Compound, Theory, Interface energy [J m⁻²]
Ni on Si (110), ML-r2SCAN, -1.5